{"formula": "Pa2TiSn3", "sg": "Fmmm", "xc": "ML-r2SCAN", "predicted band gap [eV]": 0.0}
{"formula": "CsAcSiO4", "sg": "P212121", "xc": "ML-r2SCAN+rVV10", "bulk modulus [GPa]": 73}
{"formula": "HfO2(SeO3)", "sg": "Cc", "xc": "ML-r2SCAN", "static dielectric constant": 10}
{"formula": "Cu3NbO4", "sg": "I23", "xc": "ML-r2SCAN", "electron effective mass [electron masses]": 1.2}
{"formula": "Ti9C8Pd2", "sg": "P-3m1", "xc": "ML-PBEsol", "predicted band gap [eV]": 0.0}
{"formula": "FrCSO3F3", "sg": "R-3", "xc": "ML-r2SCAN+rVV10", "electron effective mass [electron masses]": 0.6}
{"formula": "Mn3Ni", "sg": "P42/n", "case": "(201) surface plane", "xc": "ML-r2SCAN+rVV10", "surface energy [J/m²]": 2.1}
{"formula": "CrRh", "sg": "Pmma", "xc": "ML-r2SCAN, from the Fermi surface", "mean plasma frequency [eV]": 4.0}
{"formula": "Mn5Ir18Rh4", "sg": "Pm", "case": "neutral Mn vacancy (V_{Mn}), in the manganese-rich limit", "xc": "ML-r2SCAN", "formation energy [eV]": 2.6}
{"formula": "Ba2CuInS4", "sg": "C2", "case": "Ca on Ba's site", "xc": "an ML model of the study of a defect (r2SCAN+rVV10, against HSE06's band edges)", "remark": "further charges may be stable", "defect's formation energy in mid-gap, under the growth that favours it [eV]": 0.4}
{"formula": "CaNbN2", "sg": "R-3m", "xc": "ML-PBEsol", "bulk modulus [GPa]": 208}
{"formula": "Sr2Ca4B3Pd3N5", "sg": "P4/nmm", "xc": "ML-r2SCAN", "formation energy [eV per atom]": -1.1}